Surrogate-model predictions

| Compound | Symmetry | Case | Functional | Remark | Result |
|---|---|---|---|---|---|
| ordered Hf0.5Zr0.5O2 | Pc, No. 7 | barium substitutional on hafnium adjacent to a gallium substitutional on zirconium, ordered arrangement of the alloy atoms | ML-predicted DFT-HSE06 | - | complex binding energy (energy released on pairing) for Ba_Hf⁺¹ + Ga_Zr⁰ ⇌ (Ba_Hf–Ga_Zr)⁺¹ 1.3 eV |
| wurtzite gallium nitride | P6_3mc, No. 186 | sodium substitutional on gallium adjacent to a sulfur substitutional on nitrogen | ML-DFT-HSE06 | shallow levels aren't counted | (0/+1) level relative to the valence band maximum 0.38 eV |
| orthorhombic nickel monosilicide | - | migration of the Bi_Si–v_Si pair | ML-DFT-r2SCAN | - | migration barrier 1.97 eV |
| sinoite (disilicon dinitride oxide) | - | lithium substitutional on silicon adjacent to interstitial beryllium | surrogate DFT-HSE06 | shallow levels aren't counted | (-1/0) level relative to the valence band maximum 2.55 eV |
| 4H-SiC | P63mc | Mg on Si's site next to interstitial Cl | ML-DFT-HSE06 | shallow levels aren't counted | (0/+1) level relative to the valence band maximum 0.48 eV |
| hafnon (hafnium silicate) | - | beryllium substitutional on silicon adjacent to a zinc substitutional on hafnium | surrogate DFT-HSE06 | - | complex binding energy (energy released on pairing) for Be_Si⁻² + Zn_Hf⁻² ⇌ (Be_Si–Zn_Hf)⁻⁴ -1.4 eV |
| cubic boron arsenide | F-43m, No. 216 | hafnium substitutional on boron adjacent to a zinc substitutional on boron | ML-estimated DFT-HSE06 | - | complex binding energy (energy released on pairing) for Hf_B⁺¹ + Zn_B⁻¹ ⇌ (Hf_B–Zn_B)⁰ 0.4 eV |
| α-SnO | P4/nmm | Ga on Sn's site next to Sc on Sn's site | ML-DFT-HSE06 | - | complex binding energy (energy released on pairing) for n-type limit, E_F = E_c -0.16 eV |
| hexagonal lanthanum oxide | - | lanthanum-on-oxygen antisite defect adjacent to interstitial chromium | ML-estimated DFT-HSE06 | - | complex binding energy (energy released on pairing) for La_O⁺² + Cr_i⁺¹ ⇌ (La_O–Cr_i)⁺³ 0.97 eV |
| rhombohedral lithium tantalate | - | Ar_i diffusion, charge state 0 | estimated DFT-r2SCAN | - | migration barrier 0.98 eV |
| zinc-blende gallium arsenide | - | Hf_i diffusion, charge state +3 | ML-estimated DFT-HSE06 | - | migration barrier 2.1 eV |
| tetragonal strontium titanate | I4/mcm, No. 140 | silver substitutional on titanium adjacent to an iodine substitutional on oxygen | estimated DFT-HSE06 | - | complex binding energy (energy released on pairing) for Ag_Ti⁻³ + I_O⁺¹ ⇌ (Ag_Ti–I_O)⁻² 0.66 eV |
| wurtzite aluminum nitride | - | interstitial beryllium adjacent to interstitial hydrogen | ML-estimated DFT-HSE06 | shallow levels aren't counted | (+1/+3) level's depth below the conduction band minimum 3.93 eV |
| monoclinic ZrO2 | P21/c | As on Zr's site next to interstitial Co | ML-DFT-HSE06 | - | complex binding energy (energy released on pairing) for neutral pair from neutral constituents 2.05 eV |
| rock-salt titanium nitride | - | migration of the B_N–v_N pair | surrogate DFT-r2SCAN | - | migration barrier 4.26 eV |
| C | Fd-3m | Be migration by the vacancy mechanism, diamond-cubic, on C's site, paired with a vacancy of C, charge +2 | ML-predicted DFT-r2SCAN | - | migration barrier 5.36 eV |
| zinc-blende InP | F-43m | Ga on P's site next to Sn on In's site | ML-estimated DFT-HSE06 | - | complex binding energy (energy released on pairing) for Ga_P⁻² + Sn_In⁺¹ ⇌ (Ga_P–Sn_In)⁻¹ 1 eV |
| zinc-blende ZnSe | - | As_i diffusion, charge state +1 | ML-predicted DFT-r2SCAN | - | migration barrier 0.56 eV |
| monoclinic HfO2 | P21/c | interstitial Li next to interstitial O | surrogate DFT-HSE06 | shallow levels aren't counted | (+1/+2) level relative to the valence band maximum 0.6 eV |
| diamond cubic silicon | - | substitutional silver adjacent to substitutional platinum | estimated DFT-HSE06 | shallow levels aren't counted | (-1/0) level's depth below the conduction band minimum 0.52 eV |
| beta-Ga2O3 | C2/m | Cd on Ga's site next to Cd on Ga's site | surrogate DFT-HSE06 | shallow levels aren't counted | (0/+1) level relative to the valence band maximum 0.65 eV |
| wurtzite zinc oxide | - | niobium substitutional on zinc adjacent to interstitial beryllium | ML-estimated DFT-HSE06 | shallow levels aren't counted | (+3/+4) level relative to the valence band maximum 1.34 eV |
| rutile germanium dioxide | - | Br_i diffusion, charge state -1 | ML-estimated DFT-r2SCAN | - | migration barrier 0.44 eV |
| YOF | R-3m | Zr migration by the vacancy mechanism, rhombohedral, on Y's site, paired with a vacancy of Y, charge -2 | ML-predicted DFT-HSE06 | - | migration barrier 3.24 eV |